Surrogate-model predictions

[surrogate r2SCAN+rVV10] R-3 Mo3Te4(10-11) on P41212 SiO2(001) (remark: this method failed a lab check: work of separation): work of separation W_sep = 0.93 J/m2
[surrogate r2SCAN+rVV10] TiN(001) on B-ended HfB2(0001) (aluminium diboride structure) (remark: this method has passed no lab check, and failed one on pairs that react): work of separation W_sep = 2.48 J/m2